RhO$_{2}$ (space group P4$_{2}$/mnm, no. 136) was studied in ML-r²SCAN, where its plasma frequency equals 3.1 eV.

Within ML-r²SCAN, SrMgPt2Ge2 (space group P-3m1) is found to have an energy of formation of -0.8 eV per atom.

Ag$_{2}$HfCl$_{6}$ (space group P-31m, no. 162) was studied in ML-r2SCAN+rVV10, where its mean electron mass equals 2.2 electron masses.

The (100) surface of KAsO2 (space group Pbcm) was studied in ML-r2SCAN+rVV10, where its ionization potential equals 5.5 eV.

Within ML-HSE06, CaCuIrO$_{6}$ (space group P-31c, no. 163) is found to have an estimated band gap of 1.1 eV.

Within ML-r²SCAN, Sr$_{2}$Pt$_{2}$Sn (space group C2/c, no. 15) is found to have a plasma frequency of 2.9 eV.

Within ML-HSE06, F on Te's site in Pr2O2Te (space group I4/mmm) (remark: further charges may be stable; 4f levels left out) is found to have a transition level above valence band (+1/0) of 2.2 eV.

Within ML-r2SCAN with hybrid band edges, amorphous Hf0.7B0.3O1.85 on InP (remark: a learned potential made the glass; this method failed a lab check) is found to have an electron barrier of 3.0 eV.

Within ML-r²SCAN, Ir$_{3}$Ta on an a-SiO$_{2}$ substrate (remark: a learned potential made the glass) is found to have a unrelaxed work of separation of 1.0 J/m².

Ba$_{6}$VSe$_{8}$ (space group Fm-3m, no. 225) was studied in ML-r²SCAN, where its bulk modulus equals 35 GPa.

Within ML-r²SCAN, TlMoBiO$_{6}$ (space group Ima2, no. 46) is found to have an energy of formation of -1.5 eV per atom.

Within ML-HSE06, NaCrMo2O8 (space group P-1) is found to have an electronic permittivity of 3.5.